ML estimates for known or invented materials (not first-principles results):

AsOSe (C2/m, No. 12), v_O⁰ defect, oxygen chemical potential at its upper limit | ML-r2SCAN+rVV10 | E_f 2.36 eV
CaCu2Si2 (I4/mmm), neutral Si vacancy, Si-rich | ML-r²SCAN | E_f 2.14 eV
BiMgO5Ta (Pbca, No. 61), v_O⁰ defect, oxygen chemical potential at its upper limit | ML-r²SCAN | E_f 4.41 eV
In2MgSe4 (R-3m, No. 166), v_Se⁰ defect, selenium chemical potential at its upper limit | ML-r2SCAN+rVV10 | E_f 1.77 eV
Al2(CN2)C (P-4m2), neutral N vacancy, N-rich | ML-r²SCAN | E_f 4.30 eV
Al45Nb7 (C2/m, No. 12), v_Nb⁰ defect, niobium chemical potential at its upper limit | ML-r²SCAN | E_f 2.21 eV
As2InSn2 (R-3m, No. 166), v_In⁰ defect, indium chemical potential at its upper limit | ML-r²SCAN | E_f 0.91 eV
Cu2Se4SnSr (Ama2, No. 40), v_Cu⁰ defect, copper chemical potential at its upper limit | ML-r²SCAN | E_f 0.27 eV
Al3InN8Ti3 (P-1, No. 2), v_Ti⁰ defect, titanium chemical potential at its upper limit | ML-r²SCAN | E_f 9.12 eV
Al2Ba3Ge4 (C2/m, No. 12), v_Ba⁰ defect, barium chemical potential at its upper limit | ML-r²SCAN | E_f 2.70 eV
AgAl2 (P4/nmm), neutral Ag vacancy, Ag-rich | ML-r²SCAN | E_f 0.53 eV
ScSe2Ta2Te2 (Imm2, No. 44), v_Te⁰ defect, tellurium chemical potential at its upper limit | ML-r²SCAN | E_f 2.98 eV
Ta5Ni5B2Pd5 (P21), neutral B vacancy, B-rich | ML-r²SCAN | E_f 1.41 eV
HgTe3Zn2 (Cc, No. 9), v_Te⁰ defect, tellurium chemical potential at its upper limit | ML-r2SCAN+rVV10 | E_f 2.00 eV
CoFe4Si2Ti (R3m, No. 160), v_Fe⁰ defect, iron chemical potential at its upper limit | ML-r²SCAN | E_f 0.51 eV
Eu2Ga2SiV3 (P1, No. 1), Va_Ga⁰ defect, gallium chemical potential at its upper limit | ML-r²SCAN | E_f 2.28 eV
Pd5Sc6Tc (Cmmm, No. 65), v_Sc⁰ defect, scandium chemical potential at its upper limit | ML-PBEsol | E_f 2.61 eV
CaRhScSi2 (I-4m2, No. 119), v_Sc⁰ defect, scandium chemical potential at its upper limit | ML-r²SCAN | E_f 3.50 eV
PrScTe (P4/nmm, No. 129), v_Pr⁰ defect, praseodymium chemical potential at its upper limit | ML-r2SCAN+rVV10 | E_f 1.97 eV
CrLa2O6Pt (P2_1/c, No. 14), v_O⁰ defect, oxygen chemical potential at its upper limit | ML-r²SCAN | E_f 3.40 eV
AmN6Ti4 (C2/m, No. 12), v_N⁰ defect, nitrogen chemical potential at its upper limit | ML-r²SCAN | E_f 1.64 eV
MoPdAs (P-6m2), neutral As vacancy, As-rich | ML-r²SCAN | E_f 2.13 eV
BClN2Sr2 (Pnma, No. 62), v_N⁰ defect, nitrogen chemical potential at its upper limit | ML-r²SCAN | E_f 4.07 eV
K2Sn2O3 (Pnma), neutral O vacancy, O-rich | ML-r²SCAN | E_f 4.22 eV